Machine-learning estimates, not calculations

* cubic Sr3SnO(100) on top of cubic Ca3BiN(100): estimated r2SCAN+rVV10 (remark: this method failed a lab check: work of separation) ideal work of separation 1.05 J/m²
* SnO(001) with a NiAl(110) overlayer: estimated r2SCAN+rVV10 (remark: this method failed a lab check: a work of adhesion's change between two substrates) ideal work of separation 0.94 J/m²
* cubic Si(111) on top of rhombohedral RbTmO2(10-14): estimated r2SCAN+rVV10 ideal work of separation 1.35 J/m²
* P63/mmc Mg(0001) on Fm-3m HfN(100): estimated r2SCAN+rVV10 ideal work of separation 1.34 J/m²